Surrogate-model predictions

According to ML-estimated r2SCAN+rVV10, the NiAl(110)–MoO2(−101) (tugarinovite structure) interface (remark: this method has passed no lab check, and failed one on pairs that react) has an ideal work of separation (W_sep) of 1.79 J m⁻².
According to ML-estimated r2SCAN+rVV10, Co(100) [Fm-3m] grown on Ta(110) [Im-3m] has a separation work of 5.03 J m⁻².
According to ML-estimated r2SCAN+rVV10, Au(111) [Fm-3m] grown on CuI(100) [F-43m] (remark: this method failed a lab check: work of separation) has a separation work of 0.78 J m⁻².
At the ML-estimated r2SCAN+rVV10 level, Fm-3m ThP(100) on R-3m NaHF2(01-12) (remark: this method failed a lab check: work of separation) shows a separation work of 0.6 J m⁻².
At the ML-estimated r2SCAN+rVV10 level, ZrSi2(021) [Cmcm] grown on YAg(110) [Pm-3m] shows a separation work of 2.51 J m⁻².
At the ML-estimated r2SCAN+rVV10 level, Re(10-11) [P6_3/mmc] grown on Ag2BaS2(0001) [P-3m1] (remark: this method failed a lab check: work of separation) shows a separation work of 1.96 J m⁻².
At the ML-estimated r2SCAN+rVV10 level, Im-3m W(110) on P-3m1 Nd2O2Se(0001) (remark: this method failed a lab check: work of separation) shows a separation work of 1.72 J m⁻².
At the ML-estimated r2SCAN+rVV10 level, P-6m2 NbN(10-12) on F-43m ZnTe(110) (remark: this method failed a lab check: work of separation) shows a separation work of 2 J m⁻².
According to ML-estimated r2SCAN+rVV10, CuGaSe2(110) [I-42d] grown on ScF3(110) [Pm-3m] has a separation work of 0.7 J m⁻².
At the ML-estimated r2SCAN+rVV10 level, Gd2BiO2(001) [I4/mmm] grown on CuAl2(211) [I4/mcm] shows a separation work of 2.07 J m⁻².
At the ML-estimated r2SCAN+rVV10 level, Cu3NbS4(100) [P-43m] grown on Cu2WS4(001) [I-42m] shows a separation work of 0.66 J m⁻².
At the ML-estimated r2SCAN+rVV10 level, ZrTe2(0001) [P-3m1] grown on SrNiF6(11-20) [R-3m] (remark: this method failed a lab check: work of separation) shows a separation work of 0.45 J m⁻².
According to ML-estimated r2SCAN+rVV10, PdCu3(100) [Pm-3m] grown on NbGa3(101) [I4/mmm] has a separation work of 3.25 J m⁻².
At the ML-estimated r2SCAN+rVV10 level, Fd-3m CoCr2O4(110) on R-3m NaHF2(01-12) shows a separation work of 0.81 J m⁻².
At the ML-estimated r2SCAN+rVV10 level, Pm-3m RuAl(100) on Pm-3m SrMg(110) shows a separation work of 3.04 J m⁻².
At the ML-estimated r2SCAN+rVV10 level, CrO2(100) [P4_2/mnm] grown on PbS(110) [Fm-3m] (remark: this method failed a lab check: work of separation) shows a separation work of 1.12 J m⁻².
At the ML-estimated r2SCAN+rVV10 level, the Ca(111)–Zr-terminated SrZrO3(101) (orthorhombic perovskite structure) interface (remark: this method failed a lab check: a work of adhesion's change between two substrates) shows an ideal work of separation (W_sep) of 1.2 J m⁻².
According to ML-estimated r2SCAN+rVV10, Nd2O2Se(0001) [P-3m1] grown on Ca2Ge(001) [Pnma] has a separation work of 0.85 J m⁻².
At the ML-estimated r2SCAN+rVV10 level, NiGe(101) [Pnma] grown on Ac(111) [Fm-3m] shows a separation work of 2.78 J m⁻².
At the ML-estimated r2SCAN+rVV10 level, Pm-3m TmAu(100) on R-3m Ti5Al2C3(0001) shows a separation work of 3.61 J m⁻².
According to ML-estimated r2SCAN+rVV10, I-4 Ti3Ge(110) on Fd-3m HfMo2(110) has a separation work of 3.98 J m⁻².
At the ML-estimated r2SCAN+rVV10 level, LaSe(100) [Fm-3m] grown on SiS2(010) [Ibam] (remark: this method failed a lab check: work of separation) shows a separation work of 0.4 J m⁻².
According to ML-estimated r2SCAN+rVV10, Co(110) [Fm-3m] grown on Ni3C(10-14) [R-3c] has a separation work of 4.04 J m⁻².
According to ML-estimated r2SCAN+rVV10, NbN(10-10) [P-6m2] grown on HfO2(001) [P4_2/nmc] (remark: this method failed a lab check: work of separation) has a separation work of 0.8 J m⁻².
According to ML-estimated r2SCAN+rVV10, CaZrO3(100) [Pnma] grown on RuS2(100) [Pa-3] has a separation work of 0.79 J m⁻².
According to ML-estimated r2SCAN+rVV10, the Zn(0001)–MoC(10−10) (tungsten carbide structure) interface (remark: this method has passed no lab check, and failed one on pairs that react) has an ideal work of separation (W_sep) of 2.01 J m⁻².
At the ML-estimated r2SCAN+rVV10 level, Ga(111) [Cmce] grown on BaTe2(100) [I4/mcm] (remark: this method failed a lab check: work of separation) shows a separation work of 0.8 J m⁻².
At the ML-estimated r2SCAN+rVV10 level, P63/mmc Ru(0001) on R-3m SrSn2As2(0001) shows a separation work of 1.98 J m⁻².
At the ML-estimated r2SCAN+rVV10 level, MgH2(101) [P4_2/mnm] grown on Si3Ge(210) [P-4m2] [diamond structure (310)] shows a separation work of 1.22 J m⁻².
According to ML-estimated r2SCAN+rVV10, Ni(100) [Fm-3m] grown on TiAl3(001) [I4/mmm] has a separation work of 4.89 J m⁻².
At the ML-estimated r2SCAN+rVV10 level, the CoAl(110)–Ga2O3(11−20) (corundum structure) interface (remark: this method failed a lab check: a work of adhesion's change between two substrates) shows an ideal work of separation (W_sep) of 2.02 J m⁻².
At the ML-estimated r2SCAN+rVV10 level, YB4(110) [P4/mbm] grown on Ge(111) [Fd-3m] (remark: this method failed a lab check: work of separation) shows a separation work of 2.91 J m⁻².